# Surrogate-model predictions for materials that may not exist (not simulated directly)

At the ML model of a learned potential level, amorphous Si36Ga18Te35Se11 shows a density of 4.28 g/cm³.
At the ML-r²SCAN+U+rVV10 level, TlBa8Cr7F40 [P1, No. 1] shows a shear modulus of 23.6 GPa.
At the ML-r2SCAN level, the (001) facet of Ti2CoNi4Sn [P4/mmm, No. 123] shows a surface energy of 2.05 J/m².
At the ML-r²SCAN+rVV10 with HSE06 band edges level, I-42d CuInS2 (101) with an I4/m Ba2CaWO6 (001) overlayer shows a valence offset (film less substrate) of -2.04 eV.